- Ca₁₁MoC₂₄ (No. 6), (111) surface plane: ML-RPBE RPBE adsorption energy of N -0.30 eV
- Y₈Bi₇Te₉ (No. 115), (100) surface plane: an ML model of the study of adsorption in HSE06 (starting from r2SCAN's structures) HSE06 adsorption energy of H₂O -0.95 eV
- CsCuHfS₃ (No. 62), (122) surface plane: ML-RPBE RPBE adsorption energy of O 1.06 eV
- Pd₆ZnAl₅ (No. 65), (010) surface plane: ML-RPBE RPBE adsorption energy of CO -0.35 eV
- CuBa₄S₅ (No. 115), (1110) surface plane: ML-RPBE RPBE adsorption energy of O 1.30 eV
- Y₄Ga₁₆Ni₆Sn (No. 123), (001) surface plane: ML-RPBE RPBE adsorption energy of CO -0.97 eV
- Ni₂GaSb (No. 129), (001) surface plane: ML-BEEF-vdW, on RPBE's structures H adsorption energy (BEEF-vdW) 0.30 eV
- PrTa₃O₉ (No. 11), (001) surface plane: an ML model of the study of adsorption in HSE06 (starting from r2SCAN+U's structures) HSE06 adsorption energy of NH₃ -1.04 eV
- Au₃Ge (No. 194), (101̄0) surface plane: ML-RPBE RPBE adsorption energy of Cl -0.28 eV
- Fe₂P₅O₁₆ (No. 13), (010) surface plane: an ML model of the study of adsorption in HSE06 (starting from r2SCAN's structures) HSE06 adsorption energy of H₂O -1.13 eV
- Mg4Ge2As3Se3 (P21), (001) surface: ML-DFT (r2SCAN) r²SCAN adsorption energy of O -0.20 eV
- La₂TiZn₆Cu₉As (No. 129), (101) surface plane: an ML model of the study of adsorption in HSE06 (starting from r2SCAN's structures) hybrid-DFT (HSE06) adsorption energy for *S -2.56 eV
- LaMg6Ag4 (P-6m2), (11-20) surface: ML-RPBE RPBE adsorption energy of Cl -2.31 eV
- Nb₂C₃ (No. 63), (131) surface plane: an ML model of the study of adsorption in HSE06+D4 (starting from r2SCAN+rVV10's structures) adsorption energy ΔE_H calculated with HSE06+D4 -0.72 eV
- Ti₂NiSb₂ (No. 194), (101̄3) surface plane: an ML model of the study of adsorption in HSE06+D4 (starting from r2SCAN's structures) adsorption energy ΔE_H calculated with HSE06+D4 -1.00 eV
- Mg₁₃Co₄VO₁₈ (No. 129), (001) surface plane: an ML model of the study of adsorption in HSE06 (starting from r2SCAN's structures) hybrid-DFT (HSE06) adsorption energy for *F -0.94 eV